Approximate values from a learned model for materials that may not exist (not calculations):

With ML-r²SCANh, we obtain for magnesium indium sulfide (Imma) a static dielectric constant of 11.
Calculations on Tb2ZnO2Se2 (P42/nmc) with ML-r²SCAN+U and HSE06 yield a static dielectric constant of 16.
Calculations on AlBa2O6Ru (Fm-3m) with ML-r²SCAN and HSE06 yield a static dielectric constant of 26.
Calculations on C9H4BrNS3 (C2/c) with ML-r²SCANh yield a static dielectric constant of 4.4.